## orthorhombic Au2Pt3Cu12Ga3V12 in #35
ML-r²SCAN results
DOS at the Fermi level: 0.505 per eV per atom